GeCO3 (R-3)
functional: ML-HSE06
remark: without LO-TO splitting
ω<sub>max</sub>(Γ): 1551 cm-1

In<sub>3</sub>CrS<sub>6</sub> (R3, rhombohedral), N<sub>S</sub>
functional: ML-r²SCAN+rVV10 with HSE06 band edges
remark: further charges may be stable
acceptor ionization energy (0/-): 0.52 eV

InFe<sub>7</sub>O<sub>12</sub> (P-1, triclinic), (01-1)-oriented surface, from the bulk band edges
functional: ML-r²SCAN
VBM depth below vacuum: 6.35 eV

DyLiSi (P6<sub>3</sub>/mmc, hexagonal), (0001)-oriented surface
functional: ML-r²SCAN
surface energy: 1.38 J/m²

crystalline Ni<sub>3</sub>NbC<sub>4</sub> on a-Al<sub>2</sub>O<sub>3</sub>
functional: ML-r²SCAN
remark: a learned potential made the glass; this method failed a lab check
effective work function (EWF): 4.28 eV

As<sub>2</sub>O<sub>2</sub>Te (I4/mmm, tetragonal), V<sub>O</sub><sup>×</sup>, O-rich
functional: ML-r²SCAN
formation enthalpy: 2.44 eV

SrNi<sub>2</sub>F<sub>6</sub> (Pnma, orthorhombic), (100)-oriented surface
functional: ML-r²SCAN+U
surface energy: 0.71 J/m²

(Tl,Ho)O<sub>x</sub>-inserted amorphous SiO<sub>2</sub>/HfO<sub>2</sub> (inserted cations: 50% Tl, 50% Ho)
functional: ML-r²SCAN
remark: a learned potential made the glass; this method failed a lab check; the HfO2 is largely crystalline
threshold voltage shift ΔV<sub>th</sub>: -0.785 V

Si3BiRuPt (P213)
functional: ML-r²SCAN+rVV10
formation energy from the elements: -0.32 eV/atom

KLaSe2 (R-3m), at 300 K
functional: ML-r²SCAN+rVV10
isotopically pure lattice thermal conductivity: 3.7 W/m·K

Rb4SCl2 (I41/amd)
functional: ML-GW (G₀W₀@r²SCAN)
estimated E<sub>g</sub>: 4.13 eV

glassy Ge–Te–Se (23 at.% Ge, 50 at.% Te and 27 at.% Se)
functional: ML-r²SCAN with HSE06's shift
remark: a learned potential made the glass; this method failed a lab check
estimated optical band gap E<sub>g</sub> from the Tauc plot: 0.86 eV

Na<sub>2</sub>Mg<sub>2</sub>Si<sub>5</sub>O<sub>13</sub> (C2/m, monoclinic)
functional: ML-HSE06
estimated E<sub>g</sub>: 6.58 eV

ScGa<sub>3</sub>S<sub>6</sub> (P3<sub>1</sub>, trigonal)
functional: ML-r²SCAN+rVV10
remark: without LO-TO splitting
ω<sub>max</sub>(Γ): 414 cm-1

SnPd2SeS2 (P-3m1)
functional: ML-HSE06
estimated E<sub>g</sub>: 0.00 eV

CaLuCuSeS<sub>2</sub> (Cmcm, orthorhombic), calcium vacancy (V<sub>Ca</sub>) diffusion, ion charge: 1, path: the easiest
functional: ML-r²SCAN on a learned potential's paths
migration energy: 1.24 eV

MgS0.5Se0.5/Al0.9375Ga0.0625As on Ge(110)
functional: ML-HSE06 with spin–orbit coupling
remark: this method failed a lab check
barrier height for holes going from the first layer to the second layer: -1.81 eV

melt-quenched amorphous Mo–W–B (51 at.% Mo, 16 at.% W and 33 at.% B)
functional: ML-r²SCAN
remark: a learned potential made the glass
density: 10.72 g/cm3

P-4m2 Ga<sub>2</sub>AsP (001) [zincblende (100)] deposited on Fd-3m La<sub>2</sub>Pb<sub>2</sub>O<sub>7</sub> (100)
functional: ML-r²SCAN+rVV10 with HSE06 band edges
barrier height for holes going from the film to the substrate: 2.03 eV

HgFe<sub>2</sub>At<sub>6</sub> (C2, monoclinic)
functional: ML-r²SCAN+U+rVV10
electron band mass: 3.2 m_0

ML MoSi<sub>2</sub>N<sub>4</sub> in contact with Pd (111)
functional: ML-r²SCAN+rVV10
work of separation without relaxation: 0.61 J/m²

crystalline Ti<sub>3</sub>MoN<sub>4</sub> on a-HfO<sub>2</sub>, with 4.5 O/nm² at the interface
functional: ML-r²SCAN
remark: a learned potential made the glass; this method failed a lab check
effective work function (EWF): 5.13 eV

Fd-3m NdPt<sub>2</sub> (100)/P3<sub>1</sub>21 GeO<sub>2</sub> (10-10) interface
functional: ML-r²SCAN+rVV10 with HSE06 band edges
remark: this method failed a lab check; 4f levels left out
Schottky barrier to the conduction band: 0.96 eV

CaCdVO<sub>3</sub>Te (P2<sub>1</sub>/m, monoclinic), (20-1)-oriented surface, from the bulk band edges
functional: ML-r²SCAN
VBM depth below vacuum: 4.53 eV